ML-DFT (r2SCAN) gives orthorhombic Ga5P3Se3 in #25 a highest e_31,f under substrate clamping of 0.177 C/m2.
ML-DFT (r2SCAN) gives orthorhombic BaAg2GaMg2 in #63 a real part of the dielectric function at 633 nm of -7.5.
ML-DFT (r2SCAN) gives monoclinic Fe6Ga2Zn in #12 a volume dependence of the magnetic moment, ∂ln m/∂ln V of 0.65.
ML-r2SCAN+rVV10 shifted to the HSE06 gap predicts that orthorhombic zinc difluoride in #33 has an ideal solar cell efficiency for a 0.5 μm thick absorber with direct absorption only of 0.0 %.